ML estimates for materials that may not exist (not first-principles results):

At the ML-G0W0 with spin-orbit coupling level, orthorhombic CoB4Se7 (Pmn21) shows a predicted electronic band gap of 1.85 eV.
According to ML-hybrid DFT (HSE06), LaZrTa3O11 (P6322) has a predicted electronic band gap of 5.37 eV.
At the ML-hybrid DFT (HSE06) level, hexagonal BaSrCa2Te4 (P63/mmc) shows a predicted electronic band gap of 2.14 eV.
At the ML-hybrid DFT (HSE06) level, orthorhombic CuMo3O10·H2O (Pnma) shows a predicted electronic band gap of 3.57 eV.
According to ML-hybrid DFT (HSE06), monoclinic CsCo3O6 (C2/m) has a predicted electronic band gap of 2.68 eV.
According to ML-hybrid DFT (HSE06), trigonal H4BN (P312) has a predicted electronic band gap of 6.90 eV.
At the ML-hybrid DFT (HSE06) level, tetragonal BeAl2SnAs4 (I-42m) shows a predicted electronic band gap of 1.53 eV.
At the ML-hybrid DFT (HSE06) level, triclinic K10RbNaCl4O4 (P-1) shows a predicted electronic band gap of 2.74 eV.
According to ML-hybrid DFT (HSE06), MnGa4O8 (C2/m) has a predicted electronic band gap of 3.48 eV.
According to ML-HSE06 with spin-orbit coupling, trigonal TaC2O6 (P-3) has a predicted electronic band gap of 4.17 eV.
According to ML-hybrid DFT (HSE06), trigonal Ba2GaSi4GePt2 (P3m1) has a predicted electronic band gap of 0.00 eV.
According to ML-hybrid DFT (HSE06), Hf16H33C12NO17 (I4/mmm) has a predicted electronic band gap of 1.94 eV.
At the ML-G0W0 with spin-orbit coupling level, orthorhombic TiRuS3 (Pna21) shows a predicted electronic band gap of 0.70 eV.
At the ML-hybrid DFT (HSE06) level, monoclinic Al2In12Ga4Se27 (P21) shows a predicted electronic band gap of 1.87 eV.
According to ML-G0W0 with spin-orbit coupling, monoclinic In3AsSe6 (Cm) has a predicted electronic band gap of 1.24 eV.
At the ML-hybrid DFT (HSE06) level, tetragonal Y7V8SbO32 (I-4) shows a predicted electronic band gap of 2.99 eV.
At the ML-hybrid DFT (HSE06) level, CaMg3Si4O12 (C2) shows a predicted electronic band gap of 6.84 eV.
At the ML-hybrid DFT (HSE06) level, NaY2RuIrH12 (R3m) shows a predicted electronic band gap of 3.72 eV.
At the ML-hybrid DFT (HSE06) level, delafossite YbAgO2 shows a predicted electronic band gap of 3.46 eV.
At the ML-hybrid DFT (HSE06) level, monoclinic BiSiSe (C2/m) shows a predicted electronic band gap of 0.31 eV.
At the ML-GW (G0W0 from r2SCAN) level, tetragonal Ba2TiO3F2 (P4/nmm) shows a predicted electronic band gap of 4.68 eV.
At the ML-hybrid DFT (HSE06) level, monoclinic Cs3LaY2S6 (C2/m) shows a predicted electronic band gap of 3.18 eV.
According to ML-hybrid DFT (HSE06), monoclinic TlCo(SeO4)2 (C2/m) has a predicted electronic band gap of 2.27 eV.
At the ML-DD-r2SCANH with spin-orbit coupling level, tetragonal AgHg2AlTe4 (I-42m) shows a predicted electronic band gap of 0.83 eV.
According to ML-HSE06+D3, monoclinic C15H18Cl2O (C2) has a predicted electronic band gap of 4.84 eV.
At the ML-hybrid DFT (HSE06) level, Al7InSi2Hg2As12 (P-1) shows a predicted electronic band gap of 1.78 eV.
At the ML-hybrid DFT (HSE06) level, orthorhombic RbInSn2Te2Se (Pmc21) shows a predicted electronic band gap of 0.85 eV.
At the ML model of an optimally tuned hybrid with spin-orbit coupling level, triclinic K5Rb3Sn2Pb6O12 (P-1) shows a predicted electronic band gap of 2.66 eV.
According to ML-hybrid DFT (HSE06), triclinic C6H6CeNO8S (P-1) has a predicted electronic band gap of 2.80 eV.
According to ML-hybrid DFT (HSE06), tetragonal CsTcF8 (P4/nmm) has a predicted electronic band gap of 2.51 eV.
According to ML-hybrid DFT (HSE06), Nb3Se5Cl7 (P21/m) has a predicted electronic band gap of 1.86 eV.
At the ML-HSEsol level, triclinic C16H22N2O4S (P1) shows a predicted electronic band gap of 4.49 eV.